Estimates for ideal, clean interfaces

1. P63/mmc Ti2AlC(0001) on P63/mmc Os(0001): ML-predicted r2SCAN+rVV10 W_sep 5.77 J m-2
2. monoclinic Y₂Si₂O₇(010)/rhombohedral NaScO₂(101̄4): ML-predicted r2SCAN+rVV10 W_sep 1.29 J m-2
3. bcc Na(100)/bcc Nb(111): ML-predicted r2SCAN+rVV10 W_sep 1.26 J m-2
4. P63/mcm Zr5Al3C(10-10) on I41/amd YSi2(001): ML-predicted r2SCAN+rVV10 W_sep 3.07 J m-2